Machine-learning estimates, not calculations

Compound & Method & Work of separation [J/m^2] \\
\hline
trigonal ZrTe2 (0001) covered by cubic V3Ge (100) & ML-predicted r²SCAN+rVV10 & 1.62 \\
Fddd SrN6(001) on Pca21 PtGeSe(100) & ML-predicted r²SCAN+rVV10 & 0.56 \\